- CdGa4Sb4Se (R3m), Sb on Se's site: ML-DD-RSH-CAM (remark: further charges may be stable) transition level above valence band (0/-1) 0.01 eV
- VRe2O9 (Cmc21): ML-r2SCAN+U+rVV10 and HSE06 electronic permittivity 3.48
- Zn₂RhMn (Fm-3m, No. 225), V(Zn)⁰ defect, zinc-rich environment: ML-DFT (r2SCAN) formation energy 1.25 eV
- LaLu2Si6N11 (P4bm), (201) surface: ML-DFT (r2SCAN) ionization energy 4.62 eV
- ULu₆Y₂O₁₅ (Pm, No. 6): ML-DFT (r2SCAN) static dielectric constant 17.7
- Si–Mg–Ti–O glass (20.4 at.% Si, 15.4 at.% Mg, 2.7 at.% Ti and 61.5 at.% O): ML-hybrid DFT (HSE06) (remark: a learned potential made the glass) predicted gap with tail states 4.60 eV
- Ca₂Ga₂O₅/single-layer WSe₂: ML-r2SCAN with hybrid band edges (remark: a learned potential made the glass; this method failed a lab check) electron barrier 1.54 eV
- Rh₄SrZrSi₂ (P-6m2, No. 187): ML-DFT (r2SCAN) plasma frequency 4.28 eV
- amorphous SiO2/HfO2 with an oxide layer of 50% La and 50% Mo: ML-DFT (r2SCAN) (remark: a learned potential made the glass; this method failed a lab check; the HfO2 is largely crystalline) threshold shift -0.442 V
- Pn-3m SiC2N4(111) on Pnnm FeAs2(101): ML-r2SCAN+rVV10 with HSE06 band edges valence offset (film less substrate) -1.82 eV
- Li₆Ni₉P₈O₃₂ (P-1, No. 2), V(O)⁰ defect, oxygen-rich environment: ML-r2SCAN+U formation energy 4.75 eV
- Pd₂YBaAs₂ (P-3m1, No. 164): ML-DFT (r2SCAN) plasma frequency 3.63 eV